Values estimated by a neural network for known or invented materials.

Calculations on Na in an interstitial position in famatinite In₀.₂₅Ga₀.₇₅As with an ML model of the study of a defect (r2SCAN, against HSE06's band edges) (remark: further charges may be stable) yield an E_form (mid-gap Fermi level, growth conditions favoring the defect) of 1.08 eV.
With ML-DFT (r2SCAN), we obtain for W3Re on amorphous Al2O3 (remark: a learned potential made the glass) an unrelaxed W_sep of 2.52 J m-2.
Calculations on AgAl₃As₂SSe (#2) with ML-hybrid DFT (HSE06) yield an ε_inf of 6.73.
With ML-DFT (r2SCAN), we obtain for amorphous As35Hf33Mg32 oxide (remark: a learned potential made the glass) a low-frequency dielectric constant of 12.4.
Calculations on monoclinic ZnWO₄(010) on a hexagonal BaNiO₃(10-10) substrate with ML-r2SCAN+rVV10 (remark: this method failed a lab check) yield an interface separation energy of 0.76 J m-2.
Calculations on a film of Ti₃SiC₂ on F-terminated diamond(110) with ML-DFT (r2SCAN) yield an interface energy of -5.19 J m-2.
Calculations on the (100) facet of holmium manganese carbide (Ho₃MnC) (#221) with ML-DFT (r2SCAN) yield a sulfur adsorption energy calculated with the r²SCAN functional of -3.88 eV.
With ML-DFT (r2SCAN), we obtain for As₂GePbPd₄ (#44) an average linear thermal expansion coefficient at room temperature of 13.2 ppm/°C.
Calculations on rubidium lanthanum tungstate (#146) with ML-HSE06 with spin-orbit coupling where it matters, over all directions yield an electron effective mass m* of 4.0 mₑ.
With ML-r2SCAN+U, we obtain for NpTcO6 (R-3) a predicted band gap E_g of 0.77 eV.
With ML-DFT (r2SCAN), we obtain for Bi₇O₁₆Sb (#2) a shear modulus of 46.8 GPa.
Calculations on cerium rhodium silicide (Ce₄Rh₁₂Si) (#229) with ML-DFT (r2SCAN) yield a Drude plasma frequency of 3.50 eV.
Calculations on Nb₃O₉Sb (#173) with ML-DFT (r2SCAN) (remark: without LO-TO splitting) yield an ω_max(Γ) of 941 cm⁻¹.
Calculations on monolayer SnSe on Au(100) with ML-r2SCAN+rVV10 with HSE06 band edges (remark: this method failed a lab check) yield an electron Schottky barrier of 0.85 eV.
Calculations on the (100) facet of Ca-Hg compound CaHg₄ (#87) with an ML model of the study of adsorption in HSE06 (starting from r2SCAN's structures) yield an E_ads of CO (HSE06) of -0.23 eV.
Calculations on the ZnSe/GaAsP (62.5% P) interface grown on Ge(110) with ML-HSE06 + SOC (remark: this method failed a lab check) yield a conduction band discontinuity ΔE_c (positive if higher in GaAs₀.₃₇₅P₀.₆₂₅) of 0.12 eV.
Calculations on francium lithium manganese hydride (FrLi₃MnH₆) (#166) with ML-DFT (r2SCAN) yield an effective mass (holes) of 17.1 mₑ.
With ML-r2SCAN+rVV10, we obtain for ClGe₁₃H₁₆NOS (#2) an effective mass (holes) of 2.64 mₑ.
With ML-r2SCAN+rVV10, we obtain for a-Ge₄₆Mg₃₉Se₁₅ (remark: a learned potential made the glass) a ρ of 3.93 g/cm^3.
With ML-r2SCAN with HSE06 band edges, we obtain for a La vacancy defect in C₂La₂N₄O (#15) (in the growth that favours it most) (remark: further charges may be stable) a defect formation energy E^f for a mid-gap Fermi level of 4.72 eV.
Calculations on a-Y₀.₆₅Zr₀.₂₂Si₀.₁₃O₁.₆₇₅ with ML-r2SCAN with HSE06's shift (remark: a learned potential made the glass; this method failed a lab check) yield a predicted optical band gap E_g from the Tauc plot of 5.42 eV.
With ML-r2SCAN with HSE06 band edges, we obtain for antisite Mg on the Pt sublattice in magnesium platinum oxide (Mg₂PtO₄) (#164) (in the growth that favours it most) (remark: further charges may be stable) a defect formation energy E^f for a mid-gap Fermi level of 0.91 eV.
With ML-DFT (r2SCAN), we obtain for a film of NbIr on ZnSe(001) an interface energy of 1.09 J m-2.
With ML-r2SCAN with hybrid band edges, we obtain for Ge₇Sn covered by amorphous Al₀.₇Ho₀.₃O₁.₅ (remark: a learned potential made the glass; this method failed a lab check; 4f levels left out) a conduction-band offset ΔE_c (barrier for electrons) of 3.23 eV.